Estimated by a model fitted to DFT

R-3m Pt2Te3(0001)/Cmcm TiSi2(001) by estimated r2SCAN+rVV10 → interface separation energy 0.8 J m⁻²
Au(001) on Ga-ended Ti2GaC(0001) (211 MAX structure) by estimated r2SCAN+rVV10 (remark: this method has passed no lab check, and failed one on pairs that react) → work of interfacial separation per unit area 2.7 J m⁻²
P4_2/n Zr3Ge(100)/I-42d CaGeN2(001) by estimated r2SCAN+rVV10 (remark: this method failed a lab check: work of separation) → interface separation energy 3.5 J m⁻²
Pnma Cd2GeAs4(001) on Fm-3m SrO(100) by estimated r2SCAN+rVV10 → interface separation energy 0.4 J m⁻²
Cmcm ZrSi(010) on C2/m Ga2O3(100) by estimated r2SCAN+rVV10 (remark: this method failed a lab check: work of separation) → interface separation energy 0.5 J m⁻²
I4/mmm ZrAl3(001)/I4/mcm Zr2Ni(101) by estimated r2SCAN+rVV10 → interface separation energy 3.4 J m⁻²
P6/mmm ZrB2(10-11)/Pm-3m CsBr(110) by estimated r2SCAN+rVV10 (remark: this method failed a lab check: work of separation) → interface separation energy 0.7 J m⁻²
P6/mmm YB2(10-10)/Pnma LaScO3(100) by estimated r2SCAN+rVV10 (remark: this method failed a lab check: work of separation) → interface separation energy 2.3 J m⁻²
Fm-3m Au(111)/Pm-3m Ba3SnO(111) by estimated r2SCAN+rVV10 → interface separation energy 2.1 J m⁻²
P4/mmm TiAl(110)/Pnma Ca2Ge(001) by estimated r2SCAN+rVV10 (remark: this method failed a lab check: work of separation) → interface separation energy 1.4 J m⁻²
Fd-3m NdPt2(100) on Pnma TiB(001) by estimated r2SCAN+rVV10 → interface separation energy 3.8 J m⁻²
R-3m Ti5Al2C3(0001) on P63/mmc MoTe2(0001) by estimated r2SCAN+rVV10 (remark: this method failed a lab check: work of separation) → interface separation energy 2.1 J m⁻²
P-31m Ta2N(11-2-1)/P-6m2 MoC(10-10) by estimated r2SCAN+rVV10 → interface separation energy 5.5 J m⁻²
P4/mmm MnPt(001) on Pm-3m KZnF3(100) by estimated r2SCAN+rVV10 (remark: this method failed a lab check: work of separation) → interface separation energy 1.4 J m⁻²
W(110)–YAlO3(100) (orthorhombic perovskite type) interface by estimated r2SCAN+rVV10 (remark: this method failed a lab check: a work of adhesion's change between two substrates) → work of interfacial separation per unit area 1.8 J m⁻²
Pmmn Cu3Ge(001) on R-3m SrNiF6(11-20) by estimated r2SCAN+rVV10 (remark: this method failed a lab check: work of separation) → interface separation energy 1.6 J m⁻²